Estimated by a model fitted to DFT

{"compound": "Fm-3m Ag(110) on I-42d AgGaSe2(101)", "method": "ML-estimated r²SCAN+rVV10", "remark": "this method failed a lab check: work of separation", "work of interfacial separation [J/m2]": 1.2}
{"compound": "Fm-3m TaC(100)/P4/nmm PbBrF(001) interface", "method": "ML-estimated r²SCAN+rVV10", "remark": "this method failed a lab check: work of separation", "work of interfacial separation [J/m2]": 0.5}
{"compound": "R-3m Bi(01-15)/P6_3/mmc NbSe2(0001) interface", "method": "ML-estimated r²SCAN+rVV10", "work of interfacial separation [J/m2]": 0.5}
{"compound": "P4/mbm Hf3Ge2(110)/P4_132 Nb3Al2C(110) interface", "method": "ML-estimated r²SCAN+rVV10", "work of interfacial separation [J/m2]": 4.5}
{"compound": "Fm-3m NdSe(100)/P4/mmm MnPd(110) interface", "method": "ML-estimated r²SCAN+rVV10", "work of interfacial separation [J/m2]": 1.9}
{"compound": "P6_3/mmc V2AlC(0001)/Fd-3m C(100) interface", "method": "ML-estimated r²SCAN+rVV10", "remark": "this method failed a lab check: work of separation", "work of interfacial separation [J/m2]": 5.6}
{"compound": "P6_3/m Nb3Se4(10-10)/Fm-3m AgCl(100) interface", "method": "ML-estimated r²SCAN+rVV10", "remark": "this method failed a lab check: work of separation", "work of interfacial separation [J/m2]": 1}
{"compound": "Fm-3m Li2Te(110)/Pna2_1 BeSiN2(010) interface", "method": "ML-estimated r²SCAN+rVV10", "work of interfacial separation [J/m2]": 0.7}
{"compound": "I4/mcm W2B(211) on P-6m2 NbN(10-10)", "method": "ML-estimated r²SCAN+rVV10", "work of interfacial separation [J/m2]": 3.3}
{"compound": "P-3m1 PtSe2(0001)/Im-3m Fe(110) interface", "method": "ML-estimated r²SCAN+rVV10", "work of interfacial separation [J/m2]": 1.9}
{"compound": "I41/amd Sn(100) on Pnma PrScO3(001)", "method": "ML-estimated r²SCAN+rVV10", "remark": "this method failed a lab check: work of separation", "work of interfacial separation [J/m2]": 0.9}
{"compound": "P4_2/mnm RuO2(101)/P6_3/mmc NbSe2(0001) interface", "method": "ML-estimated r²SCAN+rVV10", "work of interfacial separation [J/m2]": 0.4}
{"compound": "P-42_1c Pd4S(110)/P6_3/mmc Ru(10-10) interface", "method": "ML-estimated r²SCAN+rVV10", "work of interfacial separation [J/m2]": 4}
{"compound": "P6_3/mmc AuSn(10-11)/P-3m1 BaMg2Sb2(0001) interface", "method": "ML-estimated r²SCAN+rVV10", "remark": "this method failed a lab check: work of separation", "work of interfacial separation [J/m2]": 1.2}
{"compound": "P-3m1 Li2CeP2(10-11)/Pmn2_1 Cu3PSe4(010) interface", "method": "ML-estimated r²SCAN+rVV10", "work of interfacial separation [J/m2]": 0.8}
{"compound": "Re(0001) on Zr-terminated orthorhombic perovskite-structured SrZrO3(101)", "method": "ML-estimated r²SCAN+rVV10", "remark": "this method failed a lab check: a work of adhesion's change between two substrates", "work of separation (WoS) [J/m2]": 1.5}
{"compound": "F-43m BP(110)/R-3m Ba2PCl(10-14) interface", "method": "ML-estimated r²SCAN+rVV10", "work of interfacial separation [J/m2]": 0.9}
{"compound": "Fm-3m TbAs(100)/Pm-3m ThTe(110) interface", "method": "ML-estimated r²SCAN+rVV10", "work of interfacial separation [J/m2]": 1.4}
{"compound": "Pnma Co2Si(001)/P6_3mc Ru7B3(10-10) interface", "method": "ML-estimated r²SCAN+rVV10", "work of interfacial separation [J/m2]": 5.2}
{"compound": "Cmcm ScGe2(010) on Fm-3m Al(110)", "method": "ML-estimated r²SCAN+rVV10", "work of interfacial separation [J/m2]": 2.1}
{"compound": "P6_3/mmc Tb(10-11)/Pm-3m RuAl(111) interface", "method": "ML-estimated r²SCAN+rVV10", "work of interfacial separation [J/m2]": 4.4}
{"compound": "Fm-3m ErSb(100)/Cmc2_1 MoP2(010) interface", "method": "ML-estimated r²SCAN+rVV10", "work of interfacial separation [J/m2]": 1.1}
{"compound": "Cmcm TaB(010)/I-4 Zr3Te(110) interface", "method": "ML-estimated r²SCAN+rVV10", "work of interfacial separation [J/m2]": 4.8}
{"compound": "Pnma LaYO3(100) on Pm-3m KNiF3(100)", "method": "ML-estimated r²SCAN+rVV10", "work of interfacial separation [J/m2]": 1.2}